Estimates, from a fitted model

# ML-estimated thermal conductivity [W/(m K)]
F5H3Pb is 0.96
BeCr0.02Fe1.98O4 is 9.2
BiKTe2 [Fm-3m, No. 225] is 0.74
Yb0.02MgSb0.25SiN1.75O0.03 is 9.3
Fe2.84S0.6O3.4 is 3.27
Cs6Bi2Br9Cl3 is 0.260
AgBr6LaRb2 is 0.351
Ag2Br6MnRb2 is 0.323
NbO7RhTm2 is 1.56
Hg0.95Zn0.05Te is 1.18
Hg0.7Sr0.3F2 [Fm-3m, No. 225] is 1.15
NaTl2I3 is 0.283
Cl5Pb2Rb is 0.472
Cr2Cu2GeS7Zn is 1.37
CrSb1.88As0.12 is 3.15
Mg2Ge0.7Si0.3 [Fm-3m, No. 225] is 3.79
Mg2Ge0.1Si0.9 is 4.71
Mg3O12Pr2Si3 is 2.70
Dy12Nb4S13 is 9.1
AgGaSe0.12Te1.88 is 1.10
Ca3NiO10 is 2.78
B3Ga3GeSi7Ta3 is 21.8
MnZr2H4NO8 is 1.73
Ag0.9Ge0.1 is 63
ZrS1.25O0.75 is 5.3
Sc1.44Yb0.56Si2O7 is 5.1
Be2Sb2Sr is 6.7
CaNi5 is 46.6
DyCCl2O is 1.75
GaPPbO5 is 1.97
Bi2CaCd2 is 1.30
Rb2ZrTeO6 is 5.4